## Mg2RuO4 (I41/acd), neutral oxygen vacancy, in the oxygen-rich limit
ML-r2SCAN+rVV10 results
defect formation energy: 4.26 eV

## ordered LuMg0.5Zn0.5Ga (P3m1), neutral gallium vacancy, in the gallium-rich limit
ML-DFT-r2SCAN results
defect formation energy: 2.53 eV

## NiS3 (P21212), neutral S vacancy, S-rich
ML-r2SCAN+rVV10 results
defect formation energy: 0.91 eV

## Y4CuIn3 (P4/mmm), neutral copper vacancy, in the copper-rich limit
ML-DFT-r2SCAN results
defect formation energy: 0.57 eV

## Ba2FeRuO6 (Fm-3m), neutral oxygen vacancy, in the oxygen-rich limit
ML-r2SCAN+U results
defect formation energy: 3.33 eV

## Dy2CoGe2 (C2/m), neutral Dy vacancy, Dy-rich
ML-DFT-r2SCAN results
defect formation energy: 3.44 eV

## Ca6Ir2Au (P2/m), neutral Ir vacancy, Ir-rich
ML-DFT-r2SCAN results
defect formation energy: 1.03 eV

## CsRbTaCuSnS4 (Fddd), neutral cesium vacancy, in the cesium-rich limit
ML-DFT-r2SCAN results
defect formation energy: 3.55 eV

## La12Ni6Bi (Im-3), neutral nickel vacancy, in the nickel-rich limit
ML-r2SCAN+rVV10 results
defect formation energy: 0.78 eV

## MgTi4(PO4)6 (R-3), neutral O vacancy, O-rich
ML-DFT-r2SCAN results
defect formation energy: 4.63 eV

## Mg2Ni3As (P63/mmc), neutral nickel vacancy, in the nickel-rich limit
ML-DFT-r2SCAN results
defect formation energy: 0.85 eV

## Mn25Pd27Sn26 (R3), neutral tin vacancy, in the tin-rich limit
ML-DFT-r2SCAN results
defect formation energy: 1.83 eV